Predictions of a model fitted to DFT for possibly hypothetical materials:

Calculations on interstitial I (I_i) in Ba2OI2 in Ibam with ML-r2SCAN with HSE06 band edges (remark: further charges may be stable) yield a (1+/0) donor level above the valence band of 1.41 eV.

With ML-DD-RSH-CAM, we obtain for B on N's site in Ba2GeP2N6 in C2221 (remark: further charges may be stable) a (1+/0) donor level above the valence band of 1.66 eV.

With ML-hybrid DFT (HSE06), we obtain for W on Nb's site in Sr4Nb2O9 in P63/m (remark: further charges may be stable) a (1+/0) donor level above the valence band of 4.02 eV.

With ML-r2SCAN with HSE06 band edges, we obtain for a Ni-for-vanadium substitution (Ni_V) in calcium pyrovanadate in C2/m (remark: further charges may be stable) a (1+/0) donor level above the valence band of 1.42 eV.